Estimates, from a fitted model

For each compound: ML-estimated refractive index; ML-estimated Young's modulus [gigapascals]; ML-estimated melting temperature [K]; ML-estimated average volume per atom [Å³]; ML-estimated polycrystalline bulk modulus [gigapascals]
Mg0.7Ni0.3TeO4, 1.92 196 1500 11.03 139
Rb2B3IO8, 1.64 48.0 900 14.49 33.2
RbLi2H4S2NO8, 1.50 33.0 700 11.55 26.7
BaSb2Ga2S7 (R32, No. 155), 2.53 40.7 1100 25.8 29.0
AgSN, 2.49 28.5 560 18.00 25.7
Ca3B5O7F7, 1.52 110 1100 10.36 83
H2Se, 1.84 11.1 300 17.22 7.9
Rb2ReI6, 2.33 15.8 830 40.3 13.1
Cs2CoF4, 1.47 37.2 940 20.1 29.3
MoBa3N4, 2.45 68 1600 20.6 63
Ge4.008As2.89In0.03, 4.46 83 760 21.8 47.7
Li0.2Na0.8AgC2N2, 1.66 24.7 550 17.48 22.2
ordered Ba0.5Ca0.5HfO3, 2.04 240 2900 13.78 164
Zn0.91Cu0.008Mg0.032Cd0.03Fe0.04Ga1.99O4 (Fd-3m, No. 227), 1.92 209 1900 10.42 196
Bi0.94Y0.06SbO4 (C2/c, No. 15), 2.23 157 1500 12.94 108
KHO3 (P21/m, No. 11), 1.50 24.4 510 13.70 20.8
EuNi2V2Se8, 3.19 65 1100 20.5 57
BiBa2I7 (P21/c, No. 14), 2.46 19.6 860 44.5 15.0
LiGe3BO8, 1.71 124 1300 11.10 85
Sr2MgP2H4O10, 1.64 101 1100 10.39 71
Pb2EuRb4K3Cl18, 1.69 15.4 680 31.8 13.6
Co2H3Br7, 1.92 20.0 470 22.4 14.1
NbLa2LiO6 (C2/m, No. 12), 2.13 135 2000 12.83 99
Rb2Zn2S3O12, 1.57 50.1 940 14.54 32.0
PbIrO5As, 2.18 94 1300 13.83 80
ordered LiS1.5Se0.5, 2.52 42.4 670 19.19 28.6
BaTi0.8Cr0.2S3, 2.97 70 1400 22.8 57
MoMgPt2O6, 2.64 137 1400 11.97 140
K2CuBr4H4Se2, 1.84 17.3 480 23.0 14.7
N2H8PtF6 (P-3m1, No. 164), 1.53 31.5 450 8.84 24.4
FeNaSe2, 2.93 27.5 990 24.5 26.7
CaHAsO4, 1.66 85 1200 12.26 67